Estimates, from a fitted model

compound | ML-estimated static dielectric constant
B₂Te₃: 9.7
MgHg3TeSe3: 16.9
SrZr(SiO3)3: 8.0
NaN0.95Br0.05O3: 6.7
Ba₂LuPO₆: 17.0
Ba2BBrO3: 8.8
NiCuO₂: 10.6
NdTiTaS₆: 41.4
BaCd₅O₆: 19.3
NaNdH2Ti2O9: 19.9
IrRb₂P₆O₁₈: 5.6
Ti₀.₂₅Zr₀.₂₅Hf₀.₂₅Sn₀.₂₂₅V₀.₀₂₅O₂: 29.3
Ca4NdFe3S10: 15.0
RbCa₂BCl₂O₃: 5.7
TbYO₃: 18.0
PtS4Sr2: 12.2